Values estimated by a neural network for possibly hypothetical materials (not simulated directly).

Compound	Space group	Case	Method	Remark	Result
double perovskite Cs2NaErCl6	-	oxygen interstitial (O_{i}), at the chemical potential limit most favorable to the defect	ML-r2SCAN+rVV10 with HSE06 band edges	further charges may be stable	midgap formation energy 2.21 eV
Sr4PbTe5	Pm	(010) surface, from the bulk band edges	ML-HSE06	-	E_vac − E_VBM 4.91 eV
Ta(110)/SrSnO3(001) (orthorhombic perovskite type) stack	-	-	ML-r2SCAN+rVV10 with HSE06 band edges	-	barrier height ΦBn -0.20 eV
Cu77Ge23 glass	-	-	ML-r²SCAN	a learned potential made the glass; the modulus is about 15% above a fully relaxed glass's	Young's modulus 81 GPa
Co5CuHf4	P4/mmm	-	ML-r²SCAN	-	elastic shear modulus 80 GPa
Pb in Ag at 600 K	-	-	ML-r²SCAN	-	grain boundary segregation free energy -0.30 eV
Sr3Fe2O6	I4/mmm	temp. 300 K	ML-r2SCAN+U	-	isotope-pure lattice thermal conductivity (LTC) 5.1 W/m-K
AgZnGaS3	I-42d	sulfur interstitial (S_{i})	ML-r2SCAN+rVV10 with HSE06 band edges	further charges may be stable	(0/-) thermodynamic transition level above the valence band edge 1.99 eV